Estimated by a model fitted to DFT

Compound & Space group & Case & Theory & Remark & Result \\
\hline
rutile SnO2 & P42/mnm & Cl_O-Si_Sn complex & surrogate HSE06 & - & fixed-charge binding energy for Cl_O(+1) + Si_Sn(+1) → Cl_O–Si_Sn(+2) 0.31 eV \\
ZrO2 & - & Cr interstitial in charge state +3, tetragonal & ML-estimated r2SCAN & - & rate-limiting migration barrier 2.49 eV \\
3C-SiC & - & Mg on the C sublattice directly beside Be on the Si sublattice & ML-predicted HSE06 & - & energy lowering upon pairing, Be_Si(-2) + Mg_C(0) → Be_Si–Mg_C(-2) 1.72 eV \\
HfO2 & Pca21 & interstitial Li paired with the Y_Hf substitutional defect at nearest-neighbour distance & surrogate HSE06 & shallow levels aren't counted & +1/0 level relative to the VBM 0.46 eV \\